Values estimated by a neural network (not first-principles results).

- Au4Ga5Ge (201) (P-1): ML-DFT-r2SCAN work function 4.45 eV
- GeSe monolayer on a Ta2Se electrode: ML-r2SCAN+rVV10 unrelaxed work of separation 0.36 J/m²
- Ni5ThP2 (001) (Immm): an ML model of the study of adsorption in HSE06 (starting from r2SCAN's structures) adsorption energy of H by HSE06 -0.75 eV
- PbCaO2 (P21/m): ML-DFT-r2SCAN electronic permittivity by r2SCAN 4.95
- ZrTaN3 (Pnma), V on Zr's site: an ML model of the study of a defect (r2SCAN, against HSE06's band edges) (remark: further charges may be stable) defect's formation energy in mid-gap, under the growth that favours it 1.79 eV
- film of bcc K(110) on cubic GaN(110): ML-r2SCAN+rVV10 with HSE06 band edges (remark: this method failed a lab check) electron barrier 0.42 eV
- AlIn2MgBa (112) (I-4m2): ML-DFT-r2SCAN surface energy 0.68 J/m2
- Si2O3Cl2 (100) (I213), from the bulk band edges: ML-DFT-HSE06 ionization potential 9.45 eV
- Pt5Ca2P2 (110) (P4/mmm): ML-RPBE adsorption energy of H by RPBE -0.52 eV
- CdNa4OF4 (112) (P4/nmm), from the bulk band edges: ML-DFT-r2SCAN ionization potential 3.60 eV
- NiPtRh (P3m1): ML-DFT-r2SCAN plasma frequency 6.83 eV
- MgBa2Si2O7 (001) (P-421m), from the bulk band edges: ML-DFT-HSE06 ionization potential 3.80 eV
- crystalline GaTaC2 on amorphous HfO2: ML-DFT-r2SCAN (remark: a learned potential made the glass) unrelaxed work of separation 1.63 J/m²
- amorphous Si87B13 oxynitride with 30% N: ML-r2SCAN+rVV10 (remark: a learned potential made the glass) Young's modulus 104 GPa
- Al–Si–B–O–N glass (18.7 at.% Al, 12.7 at.% Si, 8.3 at.% B, 48.8 at.% O and 11.4 at.% N): ML-r2SCAN+rVV10 (remark: a learned potential made the glass) Young's modulus 116 GPa
- Re(0001) on PdCoO2(01−12) (delafossite structure): ML-r2SCAN+rVV10 (remark: this method failed a lab check) work of separation 2.86 J/m²
- BiAlTeS2 (P21/m), N on S's site: ML-r2SCAN+rVV10 with HSE06 band edges (remark: further charges may be stable) transition level above valence band (0/-1) 0.13 eV
- non-crystalline WYPdAl (atomic ratio W:Y:Pd:Al = 56:19:14:11): ML-DFT-r2SCAN (remark: a learned potential made the glass; the modulus is about 15% above a fully relaxed glass's) Young's modulus 117 GPa
- W4V5 (I4/mmm): ML-DFT-r2SCAN predicted band gap 0.00 eV
- ZrHf3MgCa3O12 (P1): ML-DFT-r2SCAN electronic permittivity 4.03
- VKCeO5 (C2/c): ML-DFT-r2SCAN hole mass 2.98 m_e
- RhWV2 (Fm-3m): ML-DFT-r2SCAN formation energy -0.21 eV/atom
- HfB2 (0001) (P-3m1): ML-DFT-r2SCAN work function 5.45 eV
- Sc9Sn3N2 (P-3m1), neutral N vacancy, N-rich: ML-DFT-r2SCAN formation energy 4.38 eV